Output of a DFT surrogate for possibly hypothetical materials (not simulated directly)

| crystal | symmetry | functional | hole eff. mass [m0] |
|---|---|---|---|
| KSn2Te4 | Cm | ML-r2SCAN+rVV10 | 1.2 |
| Rb4HI2Cl | P2/m | ML-r2SCAN+rVV10 | 10 |
| Rb3VTe2Se2 | Fmm2 | ML-r2SCAN+rVV10 | 1.1 |
| LiMgUTe3 | Cmcm | ML-r2SCAN+rVV10 | 2.6 |